Machine-learning estimates, not calculations

formula & case & theory & remark & (3-/4-) level's depth below the conduction band minimum [eV] \\
\hline
4H-CSi & nearest-neighbor Zn$_{\mathrm{C}}$–Cd$_{\mathrm{Si}}$ pair & estimated HSE06 & shallow levels aren't counted & 0.1 \\